compound, space group, theory, result
AuZn3Fe2, I4/mmm, ML-r2SCAN meta-GGA, width of hyperbolic range 0.000 eV
NiSn₂O₅, Pm, ML-r2SCAN+U, estimated gap slope with log volume -3.27 eV
LaMo₄, I4/mmm, ML-r2SCAN meta-GGA, longitudinal sound speed 4.79 km/s
P63/mmc Li3P(0001) on C2/m AlNbO4(110), -, ML-r2SCAN+rVV10 with HSE06 band edges, conduction offset (film less substrate) 0.03 eV